Rough figures, taken from calculations and perturbed at random.

Within approximate HSE06, the pairing energy (E$_{F}$ at the VBM, isolated defects minus complex) for a defect pair of Se at a substitutional site and Al at a substitutional site (SeSi–AlSi) in silicon-I comes to 1.5 eV.
The approximate r2SCAN data give the migration energy barrier along the [1 1 -1] direction for N hopping between interstitial positions in YAG (Ia-3d, garnet, -1 charge state) as about 1.0 eV.
If approximate r2SCAN is used for the Mg impurity in Pt at T = 500 K, the resulting ΔG$_{seg}$ (bulk → GB) is 0.0 eV.
The segregation energy E$_{seg}$ from the bulk for aluminum replacing silicon at site 1 (surrounded by 2 Ge and 2 Si) in atomic layer 5 of sample 2 of an amorphous Ti$_{0.50}$(Si,Ge)0.50 contact on Si$_{0.5}$Ge$_{0.5}$, according to approximate r2SCAN (VASP, relaxed, k points: 4), is -0.4 eV.
If you need the migration barrier ΔE$_{m}$ in all three dimensions (upper limit) for In migration by the interstitial mechanism in AlN (P63mc, wurtzite, charge +1) (remark: r2SCAN's barrier changed by +0.47 eV from the smaller supercell to the larger, so it may not be converged in the cell's size), approximate r2SCAN gives about 1.9 eV.
In the approximate HSE06 description of Cl migration by the vacancy mechanism in GeO2 (P3121, α-quartz, on O's site, paired with a vacancy of O, charge +3) (remark: The guest and the vacancy have formal charges of one sign, so they may repel, and be kept together only by the definition), the migration energy barrier along the [0 0 1] direction is 2.85 eV.
[approximate HSE06] The metastable trap depth E$_{c}$ − E$_{t}$ (+/0) for a defect pair of a W atom occupying a Hf lattice site and a C atom occupying an O lattice site (WHf–CO) in monoclinic hafnium oxide (P2$_{1}$/c) (remark: C_O–W_Hf can rearrange into a lower defect) is 3.13 eV.
The trap level E$_{t}$ − E$_{v}$ (-/2-) obtained with approximate PBE0 for Hf on Si's site next to interstitial O in alpha-quartz SiO2 (P3221) is about 4.88 eV.
The segregation energy E$_{seg}$ from the bulk that approximate r2SCAN (VASP, relaxed) assigns to wide model 1 of the a-Ti$_{0.50}$(Si,Ge)0.50/Si$_{0.5}$Ge$_{0.5}$ interface with S_Ge in plane 2 (site 4, first shell of 2 Ge and 2 Si) is -2.00 eV.
For the LaOBr/YOBr vdW heterojunction (remark: this method failed a lab check: barrier for holes), we find the approximate r2SCAN+rVV10 with HSE06 band edges VBO (YOBr − LaOBr) to be about 0.15 eV.
Density functional theory with approximate HSE06 + spin-orbit coupling puts the CBO (Al$_{0.5}$Ga$_{0.5}$As − GaAs$_{0.875}$P$_{0.125}$) for the junction between GaAsP (P fraction 0.125) and AlGaAs (Al fraction 0.5) on GaAs(110) at 0.23 eV.
Checked the approximate r2SCAN segregation energy at the most favourable site for the La impurity in Ag at T = 500 K and got -1.19 eV.
For the change in n-type Schottky barrier height for a substitutional antimony dopant at the a-Ti$_{0.50}$(Si,Ge)0.50-on-Si$_{0.5}$Ge$_{0.5}$ contact (wide sample 3, atomic layer 4, Si site 1, neighbouring atoms: 2 Ge and 2 Si), the approximate r2SCAN (VASP, relaxed) value is about -0.39 eV.
System: P_Si in the film at the a-Ti$_{0.50}$Si$_{0.50}$/Si interface (sample 11, site 11, neighbors: 4 Ti, 4 Si); functional: approximate r2SCAN (VASP, relaxed); change in n-type Schottky barrier height: about -0.03 eV.
Checked the approximate HSE06 partitioning energy (bulk Si$_{0.5}$Ge$_{0.5}$ minus bulk Si) for Cl as an interstitial at the interface of Si0.5Ge0.5 on Si(001) (1.69×10¹⁴ per cm²) (remark: the alloy is an ordered stand-in) and got -0.03 eV.
Entry for sample 1 of silicon contacted by amorphous Ti$_{0.50}$Si$_{0.50}$ with the Si atom at site 4 of plane 1 (adjacent to 4 Ti and 3 Si) replaced by Sn: approximate HSE06 + spin-orbit coupling change in n-type Schottky barrier height = -0.06 eV.
